GaRu3Ti4 (P4/mmm) by ML-r²SCAN → formation energy -0.7 eV per atom
Sr2MgAlB3O9 (P63/m) by ML-r²SCAN → formation energy -3.1 eV per atom